Machine-learning estimates, not calculations

* Ni2Si(001) on top of Nb5Te4(110): estimated r²SCAN+rVV10 ideal work of separation 1.75 J m⁻²
* Ni(111) on top of TlAlF4(001): estimated r²SCAN+rVV10 (remark: this method failed a lab check: work of separation) ideal work of separation 0.61 J m⁻²
* TiTc(110) on top of ScRh3(110): estimated r²SCAN+rVV10 ideal work of separation 4.76 J m⁻²
* Y3Ge5(010) on top of Re(10-10): estimated r²SCAN+rVV10 ideal work of separation 3.2 J m⁻²
* I4/mcm Zr2Si(211) on Cmcm ZrSi2(021): estimated r²SCAN+rVV10 ideal work of separation 3.08 J m⁻²
* CsS(011) on top of CaNb2O4(010): estimated r²SCAN+rVV10 ideal work of separation 1.09 J m⁻²
* WSi2(101) on top of KCl(110): estimated r²SCAN+rVV10 (remark: this method failed a lab check: work of separation) ideal work of separation 0.37 J m⁻²
* Y(0001) on AlF3(11−20) (rhombohedral trifluoride structure): estimated r²SCAN+rVV10 (remark: this method failed a lab check: a work of adhesion's change between two substrates) ideal work of separation 1.09 J m⁻²
* Li(100) on top of Ti3AlN(111): estimated r²SCAN+rVV10 ideal work of separation 1.94 J m⁻²
* PaAs2(001) on top of Zr5Te4(110): estimated r²SCAN+rVV10 ideal work of separation 1.09 J m⁻²
* Ti3Se4(10-10) on top of ZnSe(110): estimated r²SCAN+rVV10 (remark: this method failed a lab check: work of separation) ideal work of separation 0.81 J m⁻²
* TmMg(100) on top of YGe(001): estimated r²SCAN+rVV10 ideal work of separation 2.07 J m⁻²
* VNi3(112) on top of LaGa2(0001): estimated r²SCAN+rVV10 ideal work of separation 3.76 J m⁻²
* Fd-3m ZrMo2(110) on Fd-3m LaRh2(110): estimated r²SCAN+rVV10 ideal work of separation 4.95 J m⁻²
* MnPd(001) on top of Pt2Si3(10-10): estimated r²SCAN+rVV10 ideal work of separation 3.31 J m⁻²
* NbO(100) on top of Ir(100): estimated r²SCAN+rVV10 ideal work of separation 5.81 J m⁻²
* Imm2 SrSi6N8(100) on Pnnm OsSb2(101): estimated r²SCAN+rVV10 ideal work of separation 1.79 J m⁻²
* Pt2Si3(0001) on top of ZrTe2(0001): estimated r²SCAN+rVV10 ideal work of separation 1.05 J m⁻²
* Pm-3m Ti3AlC(100) on Fd-3m HfW2(100): estimated r²SCAN+rVV10 ideal work of separation 4.21 J m⁻²
* Pnna SnWO4(010) on I41/amd TiO2(101): estimated r²SCAN+rVV10 ideal work of separation 0.37 J m⁻²
* P-31m Ta2N(11-2-1) on Pmmn RuB2(001): estimated r²SCAN+rVV10 ideal work of separation 4.71 J m⁻²
* Fe(110)–α-silicon nitride-type Si3N4(10−10) interface: estimated r²SCAN+rVV10 (remark: this method failed its lab check) ideal work of separation 2.72 J m⁻²
* K2Te(110) on top of Li3Sb(110): estimated r²SCAN+rVV10 ideal work of separation 0.45 J m⁻²
* Bi3Se4(0001) on top of bcc W(111): estimated r²SCAN+rVV10 ideal work of separation 2.22 J m⁻²